# Output of a DFT surrogate for materials that may not exist

Formula	Symmetry	Theory	Remark	Result
Hg3I5	C2/m	ML-r2SCAN+rVV10	-	shear modulus μ 7 GPa
La6P2TeSe3	C2/m	ML-r2SCAN+rVV10	-	average linear thermal expansion coefficient at 300 K 10 ppm/K
IrTiAs	P2<sub>1</sub>/c	ML-HSE06	-	estimated VBM–CBM gap 0.0 eV
glassy nickel-carbon (56 at.% Ni and 44 at.% C, mass density 3.122 g cm⁻³)	-	ML-r2SCAN+rVV10	a learned potential made the glass	elastic modulus (E) 365 GPa